HgVO₃F in P1, no. 1 | ML-r²SCAN | E_form: -1.97 eV atom⁻¹
Cs₂La₂TaNiAgTe₅ in Fddd, no. 70 | ML-r²SCAN+rVV10 | E_form: -1.08 eV atom⁻¹
Li₃CuPoBi₅ in C2/m, no. 12 | ML-r²SCAN+rVV10 | E_form: -0.21 eV atom⁻¹
ScPrGe₃ in I4̄2d, no. 122 | ML-r²SCAN | E_form: -0.70 eV atom⁻¹
W₃NiIr₄ in Pm3̄n, no. 223 | ML-r²SCAN | E_form: -0.19 eV atom⁻¹
YPtZnGa₂ in P4/nmm, no. 129 | ML-r²SCAN | E_form: -0.79 eV atom⁻¹
NiCo in R3̄m, no. 166 | ML-r²SCAN | E_form: 0.02 eV atom⁻¹
Ti₄Ga₃Ni₂Sn₃ in Pmn2₁, no. 31 | ML-r²SCAN+rVV10 | E_form: -0.43 eV atom⁻¹